A fitted model's guesses for possibly hypothetical materials (not simulated directly)

formula, space group, theory, remark, result
MgTaTi4Sn2Ir4, P4mm, ML-r2SCAN, -, real part of the dielectric function at 633 nm 12
Y₄HoGe₄PO₁₈, "C2/m, #12", ML-r2SCAN+SOC, 4f levels left out, r²SCAN energy gap with spin-orbit interaction 4.6 eV